Surrogate-model predictions

ML-HSE06 predicts that interstitial W atoms with charge 0 in Al2O3 (θ-phase) has a migration energy of 1.02 eV.
ML-predicted HSE06 gives Br migration by the interstitial mechanism in Ge in Fd-3m (diamond-cubic, charge +3) a diffusion barrier of 1.8 eV.
ML-predicted HSE predicts that the vanadium interstitial neighboring a Ti dopant on a Ga site in zincblende gallium monoarsenide in F-43m, No. 216 has a binding energy E_b for (Ti_Ga–vanadium_i)^{0} formed from Ti_Ga^{0} + vanadium_i^{0} (> 0 is attractive) of 0.55 eV.
estimated HSE06 gives a single Sn atom replacing C and interstitial K side by side in diamond a binding energy (positive if they attract) (between neutral defects) of -0.07 eV.
surrogate HSE06 predicts that vacancy-mediated germanium diffusion in ZnSe in F-43m (zinc-blende, on Zn's site, paired with a vacancy of Zn, charge -2) has a migration enthalpy of 1.67 eV.
estimated r2SCAN predicts that Ta migration by the interstitial mechanism in GaP in F-43m (zinc-blende, charge +3) has a migration enthalpy of 1.61 eV.
surrogate r2SCAN gives He(i) in Au in Fm-3m (fcc) an energy barrier for diffusion (excluding formation) of 0.18 eV.
ML-predicted HSE06 predicts that the W_Zr-Mn_i pair in Hf0.5Zr0.5O2 in hafnia's polar orthorhombic form, with Hf and Zr in alternate (001) planes (remark: shallow levels aren't counted) has a transition level below conduction band (0/-1) of 1.2 eV.
ML-predicted hybrid DFT (HSE06) gives Bi on Si's site next to vanadium (V, which isn't a vacancy) on Si's site in diamond cubic Si in Fd-3m an E_b (neutral defects, isolated defects minus complex) of 1.05 eV.
estimated HSE06 predicts that Al on Sn's site next to Y on Sn's site in rutile SnO2 in P42/mnm has an energy lowering upon pairing, Al_Sn(0) + Y_Sn(-1) → Al_Sn–Y_Sn(-1) of 0.55 eV.
estimated HSE06 predicts that the first-neighbour pair formed by the In-on-Ca substitution and Ag occupying one Ca site in fluorite CaF2 (remark: shallow levels aren't counted) has a ε(0/-2) above the valence band maximum of 7.99 eV.
ML-estimated HSE06 gives a single H interstitial paired with the Zr-on-La substitution at nearest-neighbour distance in hexagonal La2O3 (remark: shallow levels aren't counted) a E(-1/-2) − E_VBM of 5 eV.
estimated HSE06 gives B at a Si site paired with an extra, interstitial N atom in α-quartz SiO2 a binding energy for B_Si(0) + N_i(+2) → B_Si–N_i(+2) of 2.66 eV.
estimated r2SCAN gives P_int with charge +5 in MgO (rock-salt) a migration barrier of 3.38 eV.
estimated HSE06 gives Zn on the Si sublattice in the first coordination shell of the Y_Si substitutional defect in zircon-type HfSiO4 (remark: shallow levels aren't counted) a transition level above valence band (+1/0) of 0.8 eV.
estimated HSE06 gives a Si atom occupying a Zr site paired with Zn at a Zr site in monoclinic ZrO2 (remark: shallow levels aren't counted) a thermodynamic -2/-3 level above the valence band of 5.13 eV.